Sc4W2Ge3C3 (C2/c, #15); ML-r²SCAN; resistivity times mean free path along worst axis 49.4 ×10⁻¹⁶ Ω m²
Cs2NiAtO6 (C2/m); ML-r²SCAN+U; distance to the next conduction band of its spin 0.81 eV
Cu3Au(111) on Ta2Si(112) (CuAl2 structure); ML-r²SCAN+rVV10; spacing 1.78 Å
LiSrGa4 (P6/mmm); ML-r²SCAN; mean interband ε2 from 800 to 2500 nm 18.5